compound, space group, system, method, remark, result
cubic Ir3Tm, Pm-3m, (110) facet, ML-RPBE, -, adsorption energy of H by RPBE -0.71 eV
tetragonal MnZn3Se4, I-42m, -, ML-GW (G0W0@r2SCAN), -, predicted band gap 2.65 eV
amorphous As28Ge24Si11Te27S10, -, -, an ML model of a learned potential, -, density 4.52 g/cm³
orthorhombic HfGe2Cu, Pmmn, (001) facet, an ML model of the study of adsorption in HSE06 (starting from r2SCAN's structures), -, adsorption energy of CO by HSE06 -1.10 eV
Ta2Zr2O9 gate dielectric on GaN, -, -, ML-r2SCAN with hybrid band edges, a learned potential made the glass; this method failed a lab check, electron barrier 1.32 eV
trigonal Bi2Ag3Ba3Sb8P, P-3m1, -, ML-DFT-r2SCAN, -, shear modulus 19.7 GPa
cubic Pb2NaIO6, Pa-3, -, ML-r2SCAN+U, -, shear modulus 31.0 GPa
Mg2Cr3Si2P2O16, Pbca, -, ML-r2SCAN+U, -, predicted band gap 2.12 eV
NiAl (110) [Pm-3m]/BeO (11-20) [P6_3mc], -, -, ML-r2SCAN+rVV10 with HSE06 band edges, this method failed a lab check, electron barrier 4.93 eV
tetragonal Mg2ReHf2, P4/mbm, -, ML-DFT-r2SCAN, -, phonon-limited resistivity at 300 K 29.9 μΩ cm
amorphous Si21Ge21Se58, -, -, ML-DFT-HSE06, a learned potential made the glass, predicted gap without tail states 2.36 eV
glassy Hf30.6Lu5.4Si2.7O34.3N27, -, -, ML-DFT-r2SCAN, a learned potential made the glass, static dielectric constant 22.1
CdNi on amorphous HfO2 with 2 O/nm² between them, -, -, ML-DFT-r2SCAN, a learned potential made the glass; this method failed a lab check, effective work function 4.43 eV
Zn4SeO3, P-43m, "O and Se on each other's sites, charge: 0", ML-DFT-r2SCAN, -, energy to exchange two nearby atoms 0.16 eV
rhombohedral Sr2Pt4As2Zn, R-3, -, ML-DFT-r2SCAN, -, shear modulus 25.2 GPa
CsSiF5, Imm2, -, ML-DFT-r2SCAN, -, electronic permittivity 1.90